ML-r²SCAN predicts that Li2Pr2Ti3O10 (space group I4/mmm) has a shear modulus of elasticity of 78 GPa.
ML-r²SCAN predicts that the (110) surface of YAs3O6 (space group Ia-3) has a surface energy of 0.3 J/m2.